Properties predicted by machine learning for known or invented materials:

crystal  symmetry  system  theory  remark  result
orthorhombic SiS$_{2}$(110) on top of tetragonal AlGaAs$_{2}$(001) [zincblende (100)]  -  -  ML-r²SCAN+rVV10 with HSE06 band edges  -  ΔE$_{v}$ (SiS$_{2}$ relative to AlGaAs$_{2}$) -2.58 eV
intermetallic Ti$_{6}$Pd$_{5}$Au  Cmmm, no. 65  (021) face  ML-r²SCAN  -  electron work function 3.93 eV
crystalline HfNbN2 on amorphous ZrO2  -  -  ML-r²SCAN  a learned potential made the glass; this method failed a lab check  WF_eff 3.82 eV
Y10Cu9Ag2Pb6Au3  R3  (11-20) surface  ML-r²SCAN  -  electron work function 3.63 eV
monolayer ZrSe3 on NbC(100)  -  -  ML-r²SCAN+rVV10  -  unrelaxed W$_{sep}$ 1.17 J m⁻²
amorphous Ti0.8Mg0.2O1.8 on monolayer MoTe2  -  -  ML-r²SCAN with hybrid band edges  a learned potential made the glass; this method failed a lab check  ΔE$_{c}$ (Ti$_{0.8}$Mg$_{0.2}$O$_{1.8}$ relative to MoTe$_{2}$) 0.28 eV
Cs$_{2}$ZrCl$_{6}$ (cesium hexachlorozirconate)  Fm$\bar{3}$m, no. 225  -  ML-HSE06  -  electronic dielectric constant 2.84
ZnGeN$_{2}$ (zinc germanium dinitride)  Pmc2$_{1}$, no. 26  (001) face  ML-r²SCAN  -  surface energy γ 1.63 J m⁻²
α-silicon nitride-type Si$_{3}$N$_{4}$(0001)/Sn(100) interface  -  -  ML-r²SCAN+rVV10 with HSE06 band edges  -  electron Schottky barrier 4.04 eV
amorphous Ga$_{20}$Si$_{10}$As$_{23}$Te$_{47}$  -  -  ML-r²SCAN+D3  a learned potential made the glass  predicted E$_{gap}$ (excl. tail states) 1.25 eV
SnAl$_{4}$Sb$_{2}$Te  I$\bar{4}$2m, no. 121  (102) face  ML-RPBE  -  adsorption energy of atomic nitrogen at the GGA-RPBE level 0.26 eV
lithium beryllium iodide (Li$_{6}$BeI$_{8}$)  C2, no. 5  (20$\bar{1}$) face  ML-r²SCAN+rVV10  -  ionization potential 6.43 eV